Neural-network predictions for real and hypothetical materials

compound, space group, theory, result
hexagonal NiYCa, "P-62m, no. 189", ML-DFT-r2SCAN, total density of states (TDOS) at EF 0.98 per eV per atom
tetragonal NiBa2Ge, "I-42d, no. 122", ML-r2SCAN+rVV10, estimated band gap including spin-orbit coupling 0.01 eV